Predictions of a model fitted to DFT for known or invented materials (not first-principles results).

With ML-r2SCAN+rVV10, we obtain for RbAgCl2 (Cmcm) an effective mass of holes of 1.60 mₑ.
Calculations on MgCe₂Cs₂Po₆ (#12) with ML-r2SCAN+rVV10 yield an effective mass of holes of 1.90 mₑ.
Calculations on NF3·3HF (P1) with ML-r2SCAN+rVV10 yield an effective mass of holes of 23.5 mₑ.
With ML-r2SCAN+rVV10, we obtain for V₂Sr₆Cs₂AsP₂N₅ (#2) an effective mass of holes of 2.29 mₑ.
Calculations on MgAl2SnN4 (Pmn21) with ML-r2SCAN yield an effective mass of holes of 1.69 mₑ.
Calculations on CoBiAsO₅ (#2) with ML-r2SCAN+U yield an effective mass of holes of 8.9 mₑ.
With ML-r2SCAN+U, we obtain for AgMoPO₄F₂ (#19) an effective mass of holes of 4.8 mₑ.
Calculations on TiTlRb₂OF₅ (#107) with ML-r2SCAN yield an effective mass of holes of 1.36 mₑ.
With ML-r2SCAN+U+rVV10, we obtain for W₃Zn₂O₈ (#166) an effective mass of holes of 3.7 mₑ.
With ML-r2SCAN+U, we obtain for Ni₂CaRa₄BaO₈ (#129) an effective mass of holes of 2.07 mₑ.
With ML-r2SCAN, we obtain for LaInP₂O₈ (#147) an effective mass of holes of 2.72 mₑ.
With ML-r2SCAN, we obtain for In₅MgY₂SiN₉ (#2) an effective mass of holes of 1.86 mₑ.
With ML-r2SCAN, we obtain for Ag₃P₁₁ (#8) an effective mass of holes of 0.47 mₑ.
With ML-r2SCAN, we obtain for ZnBi₂S₄ (#12) an effective mass of holes of 0.76 mₑ.
Calculations on Rb3Ba2NpSi3Sn3S15 (C2/m) with ML-r2SCAN+rVV10 yield an effective mass of holes of 8.5 mₑ.
With ML-r2SCAN, we obtain for SnHf₃Sr₄Te₄O₂₄ (#2) an effective mass of holes of 7.8 mₑ.
With ML-r2SCAN+rVV10, we obtain for ZnCs₄O₃ (#14) an effective mass of holes of 11.6 mₑ.
With ML-r2SCAN+U, we obtain for Sc₂Fe₃CrP₆O₂₄ (#146) an effective mass of holes of 11.7 mₑ.
With ML-r2SCAN, we obtain for Ba₄TeW₄O₁₉ (#5) an effective mass of holes of 9.5 mₑ.
With ML-r2SCAN+U, we obtain for VCaRb₂F₆ (#225) an effective mass of holes of 24.1 mₑ.
With ML-r2SCAN+rVV10, we obtain for HgCs₄P₂ (#166) an effective mass of holes of 1.57 mₑ.
Calculations on N₂H₉VO₄ (#14) with ML-r2SCAN+rVV10 yield an effective mass of holes of 13.1 mₑ.
With ML-r2SCAN+rVV10, we obtain for Y₃K₆SbAs₂Se₁₂ (#4) an effective mass of holes of 2.11 mₑ.
With ML-r2SCAN, we obtain for Ir₂Cs₃H₉ (#194) an effective mass of holes of 24.5 mₑ.